These calculated values have been blurred a little, so none is exact

{"formula": "monoclinic hafnium(IV) oxide", "case": "complex formed by N substituting for O and Cu in an interstitial position", "xc": "approximate HSE06", "transition level above valence band (+4/+2) [eV]": 0.94}